Crystal & Space group & System & Theory & Migration barrier [eV] \\
\hline
ZrVN$_2$ & P4/mmm & migration of the N vacancy, path: the easiest & ML-r2SCAN on a learned potential's paths & 2.3 \\
InGeSe$_3$ & P-31m & migration of the Se vacancy, ion charge: -2, path: the easiest & ML-HSE06 on a learned potential's paths & 1.4 \\
MnTaO3 & R-3 & O migration by the vacancy mechanism, path: the easiest & ML-r2SCAN+U on a learned potential's paths & 1.1 \\
Sr$_2$CaGa$_3$Rh$_3$O$_{12}$ & R3m & migration of the Rh vacancy, ion charge: 2, path: the easiest & ML-r2SCAN on a learned potential's paths & 2.1 \\
Ba$_2$ZnWN$_4$ & Fddd & migration of the Zn vacancy, ion charge: 2, path: the easiest & ML-r2SCAN on a learned potential's paths & 2.4 \\
GeZr3O8 & R-3m & O migration by the vacancy mechanism, charge: -2, path: the easiest & ML-r2SCAN on a learned potential's paths & 0.7 \\
Rb$_2$Sr(CO$_3$)$_2$ & R-3m & migration of the O vacancy, ion charge: -2, path: the easiest & ML-r2SCAN on a learned potential's paths & 0.5 \\
Hf$_3$Zr$_3$AuC$_4$ & P4/mbm & migration of the Zr vacancy, path: the easiest & ML-r2SCAN on a learned potential's paths & 3.5 \\
CaCd$_2$O$_3$ & R-3m & migration of the Cd vacancy, ion charge: 2, path: the easiest & ML-r2SCAN on a learned potential's paths & 1.0 \\
Na$_3$Co$_3$Ge$_4$O$_{14}$ & Cm & migration of the O vacancy, ion charge: -2, path: the easiest & ML-r2SCAN on a learned potential's paths & 1.0 \\
GaAlO3 & P21/m & Al migration by the vacancy mechanism, charge: 3, path: the easiest & ML-r2SCAN on a learned potential's paths & 2.0 \\
BaVSeS$_2$ & Amm2 & migration of the vanadium vacancy, path: the easiest & ML-r2SCAN+rVV10 on a learned potential's paths & 1.3 \\
Li5PaIn3S9 & P1 & Li migration by the interstitial mechanism, charge: 1, path: the easiest & ML-r2SCAN on a learned potential's paths & 0.5 \\
ScNbO4 & C2/m & Sc migration by the vacancy mechanism, charge: 3, path: the easiest & ML-HSE06 on a learned potential's paths & 1.8 \\
Na$_3$VO$_2$(HIO$_6$)·5H$_2$O & P-1 & migration of the Na vacancy, ion charge: 2, path: the easiest & ML-HSE06 on a learned potential's paths & 0.7 \\
Cu$_2$LaScTe$_4$ & I-42m & Cu hopping between interstitial positions, ion charge: 1, path: the easiest & ML-HSE06 on a learned potential's paths & 0.2 \\
Zn$_2$Mn$_3$O$_8$ & P4$_3$32 & migration of the Mn vacancy, ion charge: 2, path: the easiest & ML-r2SCAN on a learned potential's paths & 2.0 \\
gallium orthoniobate & C2/m & migration of the Ga vacancy, ion charge: 3, path: the easiest & ML-r2SCAN on a learned potential's paths & 1.6 \\
lanthanum zirconium oxide & Fd-3m & migration of the La vacancy, ion charge: 3, path: the easiest & ML-r2SCAN on a learned potential's paths & 2.8 \\
HfB$_4$C$_2$ & I4/mmm & migration of the B vacancy, path: the easiest & ML-r2SCAN on a learned potential's paths & 1.6 \\
Ba$_2$Ca$_2$OSe$_2$I$_2$ & I4/mmm & Ba hopping between interstitial positions, ion charge: 2, path: the easiest & ML-HSE06 on a learned potential's paths & 0.7 \\
Y$_4$ZrFe$_3$ & Pm-3m & migration of the Fe vacancy, path: the easiest & ML-r2SCAN on a learned potential's paths & 0.9 \\
Sr$_2$Se$_6$O$_{15}$(TeO$_3$)$_2$ & P2$_1$ & migration of the Sr vacancy, ion charge: 2, path: the easiest & ML-HSE06 on a learned potential's paths & 1.7 \\
Fe$_5$Cu$_3$ & C2/c & migration of the Fe vacancy, path: the easiest & ML-r2SCAN on a learned potential's paths & 0.6 \\
Pb$_5$Te$_4$Se & I4/mmm & Se hopping between interstitial positions, path: the easiest & ML-HSE06 on a learned potential's paths & 0.6 \\
Mn$_2$ZrO$_4$ & I-42d & migration of the Mn vacancy, ion charge: 2, path: the easiest & ML-HSE06 on a learned potential's paths & 0.8 \\
CdAlSbS & R3m & Cd hopping between interstitial positions, ion charge: 2, path: the easiest & ML-r2SCAN+rVV10 on a learned potential's paths & 0.3 \\
Ba$_2$NiO$_3$ & Immm & migration of the Ba vacancy, ion charge: 2, path: the easiest & ML-r2SCAN on a learned potential's paths & 1.4 \\
BAg3 & Pm-3m & Ag migration by the interstitial mechanism, path: the easiest & ML-r2SCAN on a learned potential's paths & 0.1 \\
Al4In4GaP9 & P-43m & Al migration by the interstitial mechanism, charge: 3, path: the easiest & ML-r2SCAN on a learned potential's paths & 1.6 \\
tetragonal Zr2Pt2AlBi & I-42d, #122 & diffusion of interstitial Bi, ion charge: 1, path: the easiest & ML-r2SCAN+rVV10 on a learned potential's paths & 1.0 \\
NiTa$_4$N$_3$ & P6$_3$/mmc & N hopping between interstitial positions, path: the easiest & ML-r2SCAN on a learned potential's paths & 1.8 \\